Rh₆PdZn (C2/m) | ML-r²SCAN | plasma frequency ω_p 3.87 eV